| crystal | space group | system | method | remark | result |
|---|---|---|---|---|---|
| SrCaAu2Ge2 | Imm2 | - | ML-r2SCAN | - | elastic shear modulus 32.7 GPa |
| Al<sub>2</sub>C<sub>4</sub>LiO<sub>12</sub>Tl | R-3 | - | ML-r2SCAN | - | static dielectric constant κ 9.5 |
| monolayer Bi2Te3 on TiC(100) | - | - | ML-r2SCAN+rVV10 with HSE06 band edges | this method failed a lab check | barrier height Φ<sub>Bn</sub> -0.48 eV |
| calcium phosphinate (Ca(H<sub>2</sub>PO<sub>2</sub>)<sub>2</sub>) | C2/c | (11-1) slab, from the bulk band edges | ML-r2SCAN | - | ionization energy 7.08 eV |
| SrSc2Ge3O10 | P21/m | (001) surface, from the bulk band edges | ML-r2SCAN | - | ionization energy 6.41 eV |
| As<sub>3</sub>SbTh<sub>3</sub>(100) slab | P4/nmm | - | ML-r2SCAN | - | surface energy σ 0.92 J m-2 |
| amorphous Zr24Si42Sr20P14 | - | - | ML-r2SCAN | a learned potential made the glass | ρ 4.06 g/cc |
| In0.4375Al0.5625As/Al0.5Ga0.5As0.6875P0.3125 on GaAs(110) | - | - | ML-HSE06+SOC | this method failed a lab check | conduction band offset of the second layer with respect to the first layer 0.22 eV |
| LaNb<sub>7</sub>O<sub>12</sub>(011) slab | P2<sub>1</sub>/c | - | ML-r2SCAN+rVV10 | - | surface energy σ 1.57 J m-2 |
| bilayer PbAl2Te4 | - | - | ML-r2SCAN+rVV10 | this method failed a lab check | interlayer separation energy 0.255 J m-2 |
| Ag2Au8Si | Imm2 | - | ML-r2SCAN | - | K<sub>0</sub> 132 GPa |
| MnMo3SO10 | Pnma | at 300 K | ML-r2SCAN+rVV10 | - | k<sub>L</sub> (no isotope scattering) 2.93 W/mK |
| KLa<sub>2</sub>NbO<sub>6</sub> | C2/m | - | ML-HSE06 | - | electronic part of the relative permittivity (ε<sub>el</sub>) 3.67 |
| β-(Al<sub>0.125</sub>Ga<sub>0.875</sub>)<sub>2</sub>O<sub>3</sub>/β-Al<sub>0.75</sub>In<sub>0.5</sub>Ga<sub>0.75</sub>O<sub>3</sub> heterostructure (substrate: β-Al<sub>1.25</sub>In<sub>0.5</sub>Ga<sub>0.25</sub>O<sub>3</sub>(−201)) | - | - | an ML model of a dielectric-dependent hybrid+SOC | this method failed a lab check | conduction band offset of the second layer with respect to the first layer 0.12 eV |
| BaGaV2O8 | P-3m1 | - | ML-r2SCAN | - | plasma frequency ω<sub>p</sub> 1.02 eV |
| Hf<sub>8</sub>N<sub>12</sub>RuTi<sub>3</sub> | F-43m | - | ML-r2SCAN | - | enthalpy of formation -1.74 eV/atom |
| Ta5VW4 | P4/mmm | - | ML-r2SCAN | - | plasma frequency ω<sub>p</sub> 5.23 eV |
| interface between V<sub>3</sub>Sr and a-ZrO<sub>2</sub> | - | - | ML-r2SCAN | a learned potential made the glass | work of separation W<sub>sep</sub> without relaxation 2.90 J m-2 |
| BaO<sub>4</sub>Sb<sub>2</sub> | P4<sub>2</sub>/mbc | - | ML-r2SCAN+U | without LO-TO splitting | ω<sub>max</sub>(Γ) 717 cm^-1 |
| BaNaNbO<sub>6</sub>Ti | P4<sub>2</sub>/mmc | - | ML-HSE06 | - | electronic part of the relative permittivity (ε<sub>el</sub>) 5.15 |
| MnCo3N4 | Pm | - | ML-r2SCAN, quasi-harmonic to first order | - | average linear CTE at 300 K (r2SCAN) 6.1 10⁻⁶/K |
| LaNd3(BO3)4 | R32 | - | ML-HSE06 | 4f levels left out | estimated bandgap 6.47 eV |
| Al<sub>3</sub>Sb<sub>2</sub>V(112) slab | Cmcm | - | ML-r2SCAN | - | E<sub>vac</sub> − E<sub>F</sub> 4.34 eV |
| Ta5Si3 | I4/mcm | - | ML-r2SCAN | without LO-TO splitting | ω<sub>max</sub>(Γ) 465 cm^-1 |